Surrogate-model predictions

* sodium(110) coating on ditantalum silicide (101) (CuAl2 structure): ML-r²SCAN+rVV10 (remark: this method has passed no lab check, and failed one on pairs that react) ideal work of separation 1.21 J m⁻²
* Fm-3m Li3Sb(100) on P-3m1 SnS2(0001): ML-r²SCAN+rVV10 ideal work of separation 0.87 J m⁻²
* orthorhombic Sr2In2O5(100)/cubic cesium chloride (100) interface: ML-r²SCAN+rVV10 ideal work of separation 1.04 J m⁻²
* cubic Mo3Ge(100)/hexagonal YCo5(10-10) interface: ML-r²SCAN+rVV10 ideal work of separation 4.61 J m⁻²
* hexagonal Ti2GaN(0001)/hexagonal technetium(10-11) interface: ML-r²SCAN+rVV10 ideal work of separation 5.88 J m⁻²
* cubic aluminum(100)/tetragonal gold(I) bromide (001) interface: ML-r²SCAN+rVV10 (remark: this method failed a lab check: work of separation) ideal work of separation 0.32 J m⁻²
* triclinic HZO(110) [baddeleyite (110)]/monoclinic zirconia(110) interface: ML-r²SCAN+rVV10 ideal work of separation 3.5 J m⁻²
* cubic MgPd(100)/hexagonal lithium arsenide (0001) interface: ML-r²SCAN+rVV10 (remark: this method failed a lab check: work of separation) ideal work of separation 1.56 J m⁻²
* cubic niobium monoxide (110)/cubic terbium monotelluride (100) interface: ML-r²SCAN+rVV10 ideal work of separation 1.45 J m⁻²
* Im-3m W(100) on Cc Ga2S3(010): ML-r²SCAN+rVV10 (remark: this method failed a lab check: work of separation) ideal work of separation 2.28 J m⁻²
* hexagonal hafnium(10-10)/tetragonal zirconium silicate (110) interface: ML-r²SCAN+rVV10 (remark: this method failed a lab check: work of separation) ideal work of separation 1.97 J m⁻²
* Pca21 CoAsS(100) on I-4 Cu2ZnSnS4(100): ML-r²SCAN+rVV10 ideal work of separation 1.03 J m⁻²
* P-3m1 BaMg2P2(0001) on F-43m ZnTe(111)B: ML-r²SCAN+rVV10 ideal work of separation 0.87 J m⁻²
* tetragonal tungsten monoboride (001)/cubic sodium fluoride (100) interface: ML-r²SCAN+rVV10 (remark: this method failed a lab check: work of separation) ideal work of separation 0.71 J m⁻²
* Cmcm NbB(111) on Fm-3m Al(100): ML-r²SCAN+rVV10 ideal work of separation 3.67 J m⁻²
* cubic niobium nitride (100)/cubic lithium antimonide (110) interface: ML-r²SCAN+rVV10 (remark: this method failed a lab check: work of separation) ideal work of separation 1.23 J m⁻²
* cubic Cu3Au(100)/hexagonal strontium(10-10) interface: ML-r²SCAN+rVV10 ideal work of separation 2.13 J m⁻²
* cubic Cu3VS4(110)/monoclinic copper germanium selenide (010) interface: ML-r²SCAN+rVV10 ideal work of separation 0.74 J m⁻²
* rhombohedral PdCoO2(01-15)/rhombohedral PtCoO2(0001) interface: ML-r²SCAN+rVV10 ideal work of separation 3.74 J m⁻²
* cubic TmMg(100)/orthorhombic zirconium digermanide (001) interface: ML-r²SCAN+rVV10 ideal work of separation 2.7 J m⁻²
* nickel(001) coating on ruthenium diboride (210) (ruthenium diboride structure): ML-r²SCAN+rVV10 (remark: this method has passed no lab check, and failed one on pairs that react) ideal work of separation 4.1 J m⁻²
* rhenium(0001) coating on niobium pentoxide (100) (B-type pentoxide structure): ML-r²SCAN+rVV10 (remark: this method failed a lab check: a work of adhesion's change between two substrates) ideal work of separation 1.46 J m⁻²
* monoclinic Nb2Se3(10-1)/tetragonal hafnium germanate (001) interface: ML-r²SCAN+rVV10 (remark: this method failed a lab check: work of separation) ideal work of separation 0.62 J m⁻²
* orthorhombic Ti9Se2(010)/cubic germanium(111) interface: ML-r²SCAN+rVV10 (remark: this method failed a lab check: work of separation) ideal work of separation 1.81 J m⁻²
* trigonal dititanium oxide (0001)/rhombohedral lithium niobate (11-20) interface: ML-r²SCAN+rVV10 (remark: this method failed a lab check: work of separation) ideal work of separation 3.86 J m⁻²
* Im-3m Ta(110) on P63/mmc Os(10-10): ML-r²SCAN+rVV10 ideal work of separation 6.61 J m⁻²
* cubic Pd3Sn(100)/orthorhombic osmium diphosphide (101) interface: ML-r²SCAN+rVV10 (remark: this method failed a lab check: work of separation) ideal work of separation 3.12 J m⁻²
* cubic Co2MnSi(111)/tetragonal barium ditelluride (112) interface: ML-r²SCAN+rVV10 (remark: this method failed a lab check: work of separation) ideal work of separation 1.81 J m⁻²
* cubic iron(100)/rhombohedral molybdenum disulfide (0001) interface: ML-r²SCAN+rVV10 (remark: this method failed a lab check: work of separation) ideal work of separation 1.71 J m⁻²
* trigonal platinum diselenide (0001)/hexagonal hafnium(10-10) interface: ML-r²SCAN+rVV10 ideal work of separation 2.39 J m⁻²
* hexagonal NdGa2(10-11)/trigonal lanthanum oxysulfide (0001) interface: ML-r²SCAN+rVV10 (remark: this method failed a lab check: work of separation) ideal work of separation 1.13 J m⁻²
* I4/mcm Hf2Si(001) on I41md TaP(001): ML-r²SCAN+rVV10 ideal work of separation 5.21 J m⁻²